- silver(111)/molybdenum disilicide-type molybdenum disilicide (110): ML-r2SCAN+rVV10 (remark: this method failed a lab check) adhesion energy Wad (capped at twice the metal's surface energy) 2.1 J/m2
- rubidium sodium titanium selenide RbNaTiSe₃ [C2/c, No. 15]: ML-r2SCAN+rVV10 density of states effective mass for electrons 3 m₀
- Tb5Ni2Bi [I4/mcm]: ML-r2SCAN meta-GGA ρ × λ (best axis) 26 ×10⁻¹⁶ Ω m²
- Sr3In2Si3O12 [Ia-3d]: ML-r2SCAN meta-GGA TD derived from the average phonon frequency 788 K
- Ca₄P₂Se [I4̄, No. 82]: ML-r2SCAN+rVV10 and r2SCAN intensity of the strongest IR band 969 km/mol
- CeNI [P4/nmm, No. 129]: ML-r2SCAN meta-GGA energy of the next conduction band above the lowest one 0.0 eV
- Sr2Al2Si4O13 [Pm]: ML-GW (G0W0@r2SCAN) predicted min. direct gap 8.0 eV
- barium lanthanum telluride BaLa₂Te₄ [Cmc2₁, No. 36]: ML-r2SCAN+rVV10 c-axis hole effective mass 0.9 m₀